Rough figures, taken from calculations and perturbed at random.

The lowest energy found relative to the nearest pair (charge +1, 3.85 Å apart) for a defect pair of substitutional germanium and substitutional arsenic in Si, according to approximate DFT-r2SCAN, is -0.08 eV.
The approximate DFT-r2SCAN data give the lowest energy found relative to the nearest pair (charge -1, 4.89 Å apart) for a defect pair of a titanium substitutional on hafnium and a nitrogen substitutional on oxygen in zircon-type HfSiO4 as 0.31 eV.
Going by approximate DFT-r2SCAN, the lowest energy found relative to the nearest pair (charge +2, 3.61 Å apart) for a defect pair of a scandium substitutional on silicon and a chlorine substitutional on carbon in 4H-SiC (P6_3mc) should be 1.06 eV.
According to approximate DFT-r2SCAN, the lowest energy found relative to the nearest pair (charge +1, 3.56 Å apart) for a defect pair of a lanthanum substitutional on aluminum and a fluorine substitutional on oxygen in α-Al2O3 (R-3c) equals about 0.53 eV.
Q: What is the approximate DFT-r2SCAN lowest energy found relative to the nearest pair (charge 0, 4.9 Å apart) for a defect pair of zinc on the gallium site and a tin substitutional on indium in InGaZnO4 (P2/m, chemically ordered alloy)? A: 0.00 eV.
If you need the lowest energy found relative to the nearest pair (charge +2, 3.49 Å apart) for a defect pair of a niobium substitutional on titanium and a fluorine substitutional on oxygen in rutile TiO2 (remark: sensitive to the host's soft mode), approximate DFT-r2SCAN gives -0.13 eV.
Q: What is the approximate DFT-r2SCAN lowest energy found relative to the nearest pair (charge -2, 4.01 Å apart) for a defect pair of substitutional boron and substitutional aluminum in Ge? A: 0.0 eV.
Approximate DFT-r2SCAN lowest energy found relative to the nearest pair (charge +2, 4.78 Å apart) for a defect pair of a hafnium substitutional on indium and a fluorine substitutional on oxygen in bixbyite In2O3 (Ia-3): -0.20 eV.
The approximate DFT-r2SCAN functional places the lowest energy found relative to the nearest pair (charge 0, 3.74 Å apart) for C on Ga's site next to C on N's site in wurtzite GaN (P63mc) at 1.3 eV.
The approximate DFT-r2SCAN lowest energy found relative to the nearest pair (charge +1, 4.52 Å apart) for a defect pair of substitutional antimony and substitutional germanium in Si is about 0.05 eV.
